Output of a DFT surrogate

Calculations on ScAu2Sn3(1 1 2) in C2/m, no. 12 with ML-r2SCAN meta-GGA yield an adsorption energy of COOH by r2SCAN of -1.32 eV.